Values estimated by a neural network for known or invented materials (not simulated directly):

When Hf2Zr2Al6GePt (P2/m) is calculated with ML-r2SCAN meta-GGA, the ωp is 3.23 eV.